Estimates for ideal, clean interfaces

When hexagonal Sc$_{2}$O$_{2}$S(0001) grown on zinc-blende ZnTe(110) is calculated with ML-predicted r²SCAN+rVV10, the work of separation is 0.2 J/m².

When tetragonal HfSiS(001) grown on MAX-phase Ti$_{2}$AlN(0001) is calculated with ML-predicted r²SCAN+rVV10, the work of separation is 3 J/m².

When Cmcm CaAg(010) on P-6m2 WC(10-11) is calculated with ML-predicted r²SCAN+rVV10, the work of separation is 1.9 J/m².

When a Nb(110) coating on ilmenite-type MgTiO$_{3}$(0001) is calculated with ML-predicted r²SCAN+rVV10 (remark: this method failed a lab check: a work of adhesion's change between two substrates), the work of separation is 1.7 J/m².

When monoclinic Ga$_{2}$O$_{3}$(100) grown on rhombohedral RbYS$_{2}$(11-20) is calculated with ML-predicted r²SCAN+rVV10, the work of separation is 0.7 J/m².

We ran ML-predicted r²SCAN+rVV10 on tetragonal BaTe$_{3}$(101) grown on perovskite LaLuO$_{3}$(111) and found that its work of separation is 0.8 J/m².

When cubic LaPd$_{3}$(100) grown on orthorhombic Rh$_{2}$S$_{3}$(010) is calculated with ML-predicted r²SCAN+rVV10 (remark: this method failed a lab check: work of separation), the work of separation is 2.5 J/m².

We ran ML-predicted r²SCAN+rVV10 on fcc Al(100) grown on tetragonal Sn(100) and found that its work of separation is 1.3 J/m².

When C15 YRh$_{2}$(100) grown on orthorhombic CoAsS(100) is calculated with ML-predicted r²SCAN+rVV10 (remark: this method failed a lab check: work of separation), the work of separation is 2.9 J/m².

When tetragonal CoSn$_{2}$(110) grown on hexagonal TiB$_{2}$(0001) is calculated with ML-predicted r²SCAN+rVV10, the work of separation is 3.7 J/m².

We ran ML-predicted r²SCAN+rVV10 on an Ir(111) coating on thortveitite-type Y$_{2}$Si$_{2}$O$_{7}$(111) (remark: this method failed a lab check: a work of adhesion's change between two substrates) and found that its work of separation is 0.9 J/m².

We ran ML-predicted r²SCAN+rVV10 on an Al(111) coating on Sr-terminated orthorhombic perovskite-type SrZrO$_{3}$(010) (remark: this method failed a lab check: a work of adhesion's change between two substrates) and found that its work of separation is 1.1 J/m².

When cubic ScAl$_{3}$(111) grown on hexagonal Cd(0001) is calculated with ML-predicted r²SCAN+rVV10, the work of separation is 1.6 J/m².

We ran ML-predicted r²SCAN+rVV10 on tetragonal Nb$_{3}$Si$_{2}$(100) grown on fluorite-type PrH$_{2}$(111) and found that its work of separation is 2.2 J/m².

When P63/mmc Nb2GaC(0001) on P21/m Ir4Si5(100) is calculated with ML-predicted r²SCAN+rVV10, the work of separation is 4.1 J/m².

We ran ML-predicted r²SCAN+rVV10 on monoclinic Nb$_{6}$C$_{5}$(11-1) grown on fcc Au(110) and found that its work of separation is 3.1 J/m².

When hexagonal ScB$_{2}$(0001) grown on orthorhombic VB(111) is calculated with ML-predicted r²SCAN+rVV10, the work of separation is 5.9 J/m².

We ran ML-predicted r²SCAN+rVV10 on orthorhombic Ru$_{2}$Si(100) grown on hexagonal CdSe(10-10) (remark: this method failed a lab check: work of separation) and found that its work of separation is 2.1 J/m².

When tetragonal Ta$_{2}$Ni(211) grown on rhombohedral CdCl$_{2}$(0001) is calculated with ML-predicted r²SCAN+rVV10 (remark: this method failed a lab check: work of separation), the work of separation is 1.1 J/m².

When R-3m B6As(10-11) on Fm-3m HfO2(110) is calculated with ML-predicted r²SCAN+rVV10, the work of separation is 1 J/m².

When MAX-phase Ti$_{2}$GaN(0001) grown on trigonal Hf$_{2}$N$_{2}$S(0001) is calculated with ML-predicted r²SCAN+rVV10 (remark: this method failed a lab check: work of separation), the work of separation is 3.5 J/m².

We ran ML-predicted r²SCAN+rVV10 on Pm-3m FeNi3(111) on P63/mcm Ta5N6(0001) and found that its work of separation is 3 J/m².

We ran ML-predicted r²SCAN+rVV10 on rhombohedral B(11-20) grown on orthorhombic P$_{2}$O$_{5}$(100) and found that its work of separation is 1.3 J/m².

When SnSe(100) (Pnma) grown on monoclinic Te$_{2}$O$_{5}$(10-1) is calculated with ML-predicted r²SCAN+rVV10, the work of separation is 0.7 J/m².

We ran ML-predicted r²SCAN+rVV10 on orthorhombic Cu$_{3}$Sn(001) grown on tetragonal V$_{5}$Si$_{3}$(110) and found that its work of separation is 3.1 J/m².

We ran ML-predicted r²SCAN+rVV10 on cubic BaNbO$_{3}$(100) grown on rutile RuO$_{2}$(100) and found that its work of separation is 2.9 J/m².

When cubic SrTl(110) grown on cubic HfRu(100) is calculated with ML-predicted r²SCAN+rVV10, the work of separation is 2.7 J/m².

We ran ML-predicted r²SCAN+rVV10 on Fm-3m ScAs(100) on Pm-3m ScPt3(100) and found that its work of separation is 3 J/m².

When bcc Mo(111) grown on hexagonal TiB$_{2}$(0001) is calculated with ML-predicted r²SCAN+rVV10, the work of separation is 4.9 J/m².

When fluorite-type PtIn$_{2}$(111) grown on α-GaGeTe(0001) is calculated with ML-predicted r²SCAN+rVV10 (remark: this method failed a lab check: work of separation), the work of separation is 0.4 J/m².

We ran ML-predicted r²SCAN+rVV10 on Chevrel-phase Mo$_{3}$Te$_{4}$(10-11) grown on rhombohedral Sb$_{2}$Te$_{2}$Se(0001) (remark: this method failed a lab check: work of separation) and found that its work of separation is 0.3 J/m².

When cubic AuZn(111) grown on orthorhombic Sb$_{2}$S$_{3}$(100) is calculated with ML-predicted r²SCAN+rVV10 (remark: this method failed a lab check: work of separation), the work of separation is 0.6 J/m².